Estimated by a model fitted to DFT

[ML-predicted r²SCAN+rVV10] TiSi₂ (010) [Fddd]/TiRu (100) junction: work of separation = 4.52 J m-2
[ML-predicted r²SCAN+rVV10] TbNiSb (110)/AcOBr (001) junction: work of separation = 0.54 J m-2
[ML-predicted r²SCAN+rVV10] ScSi (010)/CuInS₂ (110) junction (remark: this method failed a lab check: work of separation): work of separation = 1.7 J m-2
[ML-predicted r²SCAN+rVV10] TaNi₂ (001)/SrRuO₃ (010) junction: work of separation = 3.45 J m-2
[ML-predicted r²SCAN+rVV10] Fm-3m AcH2(111) on Fm-3m La(111): work of separation = 1.47 J m-2
[ML-predicted r²SCAN+rVV10] CuZn (110) coating on B-ended YB₂ (0001) (aluminium diboride structure) (remark: this method has passed no lab check, and failed one on pairs that react): work of separation = 3.99 J m-2
[ML-predicted r²SCAN+rVV10] TiO (20-1)/RuO₂ (110) junction: work of separation = 3.88 J m-2
[ML-predicted r²SCAN+rVV10] TaC (100)/In (101) junction: work of separation = 1.19 J m-2